Pt2F (space group C2/m) by ML-OFR2 -> estimated electronic band gap 0.00 eV
SrCe2MgAg2Se4S2 (space group Cmcm) by ML-HSE06 -> estimated electronic band gap 2.38 eV